Surrogate-model predictions for known or invented materials

crystal; symmetry; method; remark; result
BaCd3O4; Pmn21; ML-HSE06 hybrid DFT; -; predicted band gap 1.75 eV
Na(110) coating on Al2O3(11−20) (corundum type); -; ML-r²SCAN+rVV10; this method failed a lab check; work of separation (WoS) 0.78 J/m²